Machine-learning estimates for materials that may not exist (not simulated directly):

We ran ML-DFT-r2SCAN on tetragonal Pt₄CaGe₂ (space group P4₂/mnm) and found that its estimated band gap E_g is 0.00 eV.
We ran ML-r2SCAN+rVV10 on a stack of two PdAsSe monolayers (remark: this method failed a lab check) and found that its energy per unit area required to separate the layers is 0.461 J m⁻².
We ran ML-r2SCAN+rVV10 on triclinic BiY₃Na₄I₁₆O₄₈ (space group P-1) and found that its ΔH_f is -1.04 eV atom⁻¹.
When triclinic SrBa₂Ge₃O₉ (space group P-1) is calculated with ML-r2SCANh, the static dielectric constant is 9.6.